Output of a DFT surrogate for materials that may not exist (not simulated directly):

[an ML model of the study of adsorption in HSE06+D4 (starting from r2SCAN's structures)] (001)-oriented Rb₂Au₃ surface (Immm): adsorption energy E_ads of CH₃ calculated using HSE06 with the D4 dispersion correction = 1.0 eV
[ML-RPBE] Nb3Zn25 (R-3m), (0001) surface: DFT (RPBE) adsorption energy for H* = -0.3 eV
[ML-r2SCAN] (001)-oriented Ba₂Sr₃Ca₃ surface (Pmmm): E_ads of H₂O (r2SCAN) = -0.9 eV
[ML-RPBE] (0001)-oriented Sc₂CS surface (P6₃/mmc): DFT (RPBE) adsorption energy for H* = -0.6 eV
[ML-RPBE] (110)-oriented MgIrPtZn surface (F-43m): DFT (RPBE) adsorption energy for H* = -0.7 eV
[ML-r2SCAN] (11-1)-oriented In₂TaO₅ surface (P2/c): r2SCAN-calculated sulfur adsorption energy ΔE_S = -0.2 eV
[ML-r2SCAN] (113)-oriented Cr₂Ni₆Ir surface (Fmmm): r2SCAN-calculated nitrogen adsorption energy ΔE_N = -1.0 eV
[an ML model of the study of adsorption in HSE06+D4 (starting from r2SCAN's structures)] (110)-oriented SrCu₂P₂ surface (P4/nmm): HSE06+D4 adsorption energy of fluorine = -1.5 eV
[ML-BEEF-vdW, on RPBE's structures] (101)-oriented Ta₂OsB₂ surface (P4/mnc): ΔE_ads of H* (DFT, BEEF-vdW) = -0.7 eV
[ML-BEEF-vdW, on RPBE's structures] (120)-oriented Y₃Ag₂ surface (Pbam): ΔE_ads of Cl* (DFT, BEEF-vdW) = -3.2 eV
[an ML model of the study of adsorption in HSE06 (starting from r2SCAN's structures)] (10-10)-oriented Mo₂GeC surface (P6₃/mmc): OH adsorption energy (HSE06) = -0.5 eV
[an ML model of the study of adsorption in HSE06+D4 (starting from r2SCAN's structures)] PbPt(PO4)2 (C2/m), (30-1) surface: HSE06+D4 adsorption energy of sulfur = -0.2 eV
[an ML model of the study of adsorption in HSE06+D4 (starting from r2SCAN's structures)] Cr5B3 (I4/mcm), (112) surface: adsorption energy E_ads of OH calculated using HSE06 with the D4 dispersion correction = -1.9 eV
[ML-RPBE] (100)-oriented As₃Sn₂S₄ surface (C2/c): DFT (RPBE) adsorption energy for H* = 0.2 eV
[ML-r2SCAN] Ni2Rh2Ir (R-3m), (01-15) surface: r2SCAN-calculated carbon adsorption energy ΔE_C = 1.6 eV
[ML-RPBE] (21-30)-oriented CaYRh₄Sn₂ surface (P-6m2): RPBE adsorption energy of CO = -2.1 eV